Surrogate-model predictions

ML-predicted HSE06 gives the C_O-Fe_Al pair in sapphire (Al2O3) (remark: shallow levels aren't counted) a ε(0/-1) above the valence band maximum of 3.67 eV. estimated HSE06 predicts that the W_Ti-H_i pair in rutile TiO2 (remark: shallow levels aren't counted) has a ε(+1/0) − E_V of 3.19 eV. ML-HSE06 gives the F_O-S_O complex in bixbyite Y2O3 (remark: shallow levels aren't counted) a transition level for +1/-1 relative to the VBM of 5 eV. ML-estimated HSE06 gives the Ga_Al-O_i complex in wurtzite AlN (remark: shallow levels aren't counted) a +1/0 charge-state transition energy above the VBM of 0.5 eV.